Ca2Mn14Ni7O48Pu (P-1, #2) was studied in ML-r2SCAN+U, where its saturation magnetic polarisation Js equals 0.487 T. IrMn3 (P4/mmm, #123) was studied in ML-DFT-r2SCAN, where its saturation magnetic polarisation Js equals 0.623 T. Within ML-r2SCAN+rVV10, AsBi2Co2HgTl (Pmma, #51) is found to have a plasmonic quality factor −ε1/ε2 at 633 nm of 0.06. Fe4Pd22PtSr2 (P4/mmm, #123) was studied in ML-DFT-r2SCAN, where its 33 component of the elastic stiffness tensor in Voigt notation equals 197 GPa. BLa8N3 (C2/m, #12) was studied in ML-r2SCAN+rVV10, where its transverse speed of sound equals 1.39 km s⁻¹. Within ML-r2SCAN+rVV10 with HSE06 band edges, a monoclinic Cu2SiS3 (010)/monoclinic Al2O3 (100) stack is found to have a conduction band offset of the film with respect to the substrate of -1.86 eV. OSb2Zr2 (R-3m, #166) was studied in ML-r2SCAN+rVV10, where its mass density equals 6.68 g/cm3. amorphous Al2O3–Y2O3–HfO2–B2O3 (51.7 mol% Al2O3, 18.1 mol% Y2O3, 27.6 mol% HfO2, 2.6 mol% B2O3) was studied in ML-r2SCAN with HSE06's shift (remark: a learned potential made the glass; this method failed a lab check), where its index of refraction (n) for 633 nm light equals 1.816. CoRhSi2Sr (I-4m2, #119) was studied in ML-DFT-r2SCAN, where its R at the reflectance dip equals 37.6 %. Within ML-r2SCAN+rVV10, a cubic LaZn (100)/CsCl-type YbIn (100) junction is found to have a Φ(film) − Φ(substrate) of 0.34 eV. CuSr2Zn (Amm2, #38) was studied in ML-DFT-r2SCAN, where its ε″ (interband, 1.5 eV) equals 13.6. Within ML-DFT-r2SCAN, Au3Ga5GeMg3 (Cmcm, #63) is found to have a N(EF) of 0.283 per eV per atom. MgS4Sc2 (Cm, #8) was studied in ML-r2SCAN+rVV10 and r2SCAN, where its hole-polaron binding energy Eb equals 75 meV. CdInSbTe (R3m) was studied in ML-r2SCAN+rVV10 and r2SCAN, where its max. longitudinal piezo voltage constant g equals 10 mV m/N. Y8Al7VO24 (I4/mmm) was studied in ML-DFT-r2SCAN, where its AU equals 0.065. F6FeRbSr (P212121, #19) was studied in ML-r2SCAN+U shifted to the HSE06 gap, where its optical constant n at 589 nm equals 1.47. Within ML-DFT-r2SCAN, CaIrSnZn (Cmc21, #36) is found to have a VLT (10 nm film) of 37.6 %. AgBi4K8Na3 (I-4, #82) was studied in ML-r2SCAN+rVV10, where its predicted Eg^dir (with SOC) equals 0.44 eV. O15Pb5Ta4 (P-3m1, #164) was studied in ML-DFT-r2SCAN, where its lattice vibrational free energy at 600 K equals -98 meV/atom. Within ML-r2SCAN+U shifted to the HSE06 gap, CoGa2O4 (Fd-3m, #227) is found to have a direct optical absorption onset E_onset at 1 μm⁻¹ of 4.48 eV. a cubic RbF (100)/antifluorite Ir2P (111) junction was studied in ML-r2SCAN+rVV10, where its shortest interatomic distance across the interface equals 2.27 Å. Within ML-r2SCAN+U, BiO6VY2 (P-1, #2) is found to have a longitudinal speed of sound of 5.53 km s⁻¹. C3H4InF7O (P21) was studied in ML-r2SCAN + spin-orbit coupling, where its conduction band spin-splitting energy equals 0.0 meV. BaRu4Y3 (Imm2, #44) was studied in ML-DFT-r2SCAN, where its 13 component of the elastic stiffness tensor in Voigt notation equals 48 GPa. F6K2MnNa (P-3m1, #164) was studied in ML-DFT-r2SCAN, where its separation of the two highest valence bands in the VBM spin channel equals 1.436 eV. Within ML-r2SCAN+rVV10, amorphous SiO2–La2O3–Al2O3–Nb2O5 (56.1 mol% SiO2, 18 mol% La2O3, 15.8 mol% Al2O3, 10.1 mol% Nb2O5) (remark: a learned potential made the glass) is found to have an average nearest-neighbor bond length of 2.030 Å. Within ML-r2SCAN+rVV10, In2SnTe2Se (P-1) is found to have a bulk modulus of 22 GPa. Within ML-r2SCAN+U, K2Fe4NiCl13 (Cmmm) is found to have a ZPE of 29.7 meV/atom. Within ML-DFT-r2SCAN, Au3Ca3Ga6In6Y5 (P2/m, #10) is found to have a CIELAB lightness of 80.4. Within ML-DFT-r2SCAN, AsNi3Se3Ti2 (P-1, #2) is found to have a Young's modulus of elasticity of 112 GPa. Within ML-r2SCAN + spin-orbit coupling, N17Nb6Rb3Se (C2/c, #15) is found to have a conduction band spin-splitting energy of 0.0 meV. Within ML-r2SCAN+rVV10, Br6CaTh (Pmma, #51) (at T = 300 K) is found to have a median free path ℓ of the phonons that carry heat of 11.7 nm.